Approximate values from a learned model for known or invented materials

According to ML-r2SCAN, rhombohedral Zr2Mn3Ga (#166) has a largest atomic moment of 3.47 μB.